# Surrogate-model predictions for real and hypothetical materials (not first-principles results)

When La3Sc2AlO9 in P-3c1 is calculated with ML-r²SCAN+SOC, the valence-band spin-splitting coefficient α is 0.0000 eV Å. We ran ML-r²SCAN+SOC on TlYSnS<sub>4</sub> in P2<sub>1</sub>/m and found that its valence-band spin-splitting coefficient α is 0.0000 eV Å. When CsYbCl3 in Pm-3m is calculated with ML-r²SCAN+SOC, the valence-band spin-splitting coefficient α is 0.0000 eV Å. When BeBrCl in Ima2 is calculated with ML-r²SCAN+SOC, the valence-band spin-splitting coefficient α is 0.1329 eV Å. When Y<sub>3</sub>GaSe<sub>6</sub> in Cmc2<sub>1</sub> is calculated with ML-r²SCAN+SOC, the valence-band spin-splitting coefficient α is 0.0732 eV Å. We ran ML-r²SCAN+SOC on K4GeBr6 in R-3c and found that its valence-band spin-splitting coefficient α is 0.0000 eV Å. When Sr<sub>5</sub>Sn<sub>2</sub>P<sub>6</sub> in Pbam is calculated with ML-r²SCAN+SOC, the valence-band spin-splitting coefficient α is 0.0000 eV Å. When Sr<sub>7</sub>Al<sub>7</sub>AgSb<sub>7</sub>Te<sub>22</sub> in C2 is calculated with ML-r²SCAN+SOC, the valence-band spin-splitting coefficient α is 0.3229 eV Å. When Li<sub>2</sub>La<sub>2</sub>GaReN<sub>6</sub> in Pmn2<sub>1</sub> is calculated with ML-r²SCAN+SOC, the valence-band spin-splitting coefficient α is 0.0982 eV Å. We ran ML-r²SCAN+SOC on ordered Rb<sub>0.4</sub>Li<sub>0.6</sub>Br in C2/m and found that its valence-band spin-splitting coefficient α is 0.0000 eV Å. We ran ML-r²SCAN+SOC on C15H19AgClN3O in P-1 and found that its valence-band spin-splitting coefficient α is 0.0000 eV Å. We ran ML-r²SCAN+SOC on Rb<sub>3</sub>La<sub>2</sub>BiSe<sub>6</sub> in P2/c and found that its valence-band spin-splitting coefficient α is 0.0000 eV Å. We ran ML-r²SCAN+SOC on KHgBe2F6 in C2/c and found that its valence-band spin-splitting coefficient α is 0.0000 eV Å. We ran ML-r²SCAN+SOC on MgSn2Se4 in C2/m and found that its valence-band spin-splitting coefficient α is 0.0000 eV Å. When CaSn2O2(PO4)2 in Fddd is calculated with ML-r²SCAN+SOC, the valence-band spin-splitting coefficient α is 0.0000 eV Å. We ran ML-r²SCAN+SOC on Ca<sub>3</sub>MgCr<sub>4</sub>O<sub>16</sub> in R3 and found that its valence-band spin-splitting coefficient α is 0.0307 eV Å. When Cs2NaAlS3 in C2/m is calculated with ML-r²SCAN+SOC, the valence-band spin-splitting coefficient α is 0.0000 eV Å. When K<sub>2</sub>CaCuCl<sub>5</sub> in Cmc2<sub>1</sub> is calculated with ML-r²SCAN+SOC, the valence-band spin-splitting coefficient α is 0.0835 eV Å. When Ca(OCN)I in Pnma is calculated with ML-r²SCAN+SOC, the valence-band spin-splitting coefficient α is 0.0000 eV Å. When H<sub>19</sub>C<sub>18</sub>Br<sub>3</sub>O<sub>3</sub> in C2/m is calculated with ML-r²SCAN+SOC, the valence-band spin-splitting coefficient α is 0.0000 eV Å. When Sc2AgAlSe5 in Cmc21 is calculated with ML-r²SCAN+SOC, the valence-band spin-splitting coefficient α is 0.1140 eV Å. We ran ML-r²SCAN+SOC on Rb<sub>3</sub>Au<sub>3</sub>I<sub>8</sub> in C2/c and found that its valence-band spin-splitting coefficient α is 0.0000 eV Å. We ran ML-r²SCAN+SOC on La4N2O3 in Pnnm and found that its valence-band spin-splitting coefficient α is 0.0000 eV Å. We ran ML-r²SCAN+SOC on RbAgZrSe<sub>3</sub> in P2<sub>1</sub>/m and found that its valence-band spin-splitting coefficient α is 0.0000 eV Å. We ran ML-r²SCAN+SOC on BaRh<sub>2</sub>O<sub>4</sub> in Pmmn and found that its valence-band spin-splitting coefficient α is 0.0000 eV Å. We ran ML-r²SCAN+SOC on Ba<sub>3</sub>CaZr<sub>4</sub>O<sub>12</sub> in I4mm and found that its valence-band spin-splitting coefficient α is 0.0833 eV Å. We ran ML-r²SCAN+SOC on Er<sub>4</sub>OsO<sub>4</sub> in C2/c and found that its valence-band spin-splitting coefficient α is 0.0000 eV Å. When Rb<sub>2</sub>AgSb in Cmcm is calculated with ML-r²SCAN+SOC, the valence-band spin-splitting coefficient α is 0.0000 eV Å. When Sr<sub>4</sub>Nb<sub>3</sub>O<sub>10</sub>(PO<sub>4</sub>) in P1 is calculated with ML-r²SCAN+SOC, the valence-band spin-splitting coefficient α is 0.0717 eV Å. We ran ML-r²SCAN+SOC on C<sub>6</sub>H<sub>8</sub>ClBrO<sub>2</sub> in P-1 and found that its valence-band spin-splitting coefficient α is 0.0000 eV Å. We ran ML-r²SCAN+SOC on Rb<sub>3</sub>Sb (rubidium antimonide) in P6<sub>3</sub>/mmc and found that its valence-band spin-splitting coefficient α is 0.0000 eV Å. When LaBi<sub>3</sub>O<sub>6</sub> in R-3 is calculated with ML-r²SCAN+SOC, the valence-band spin-splitting coefficient α is 0.0000 eV Å.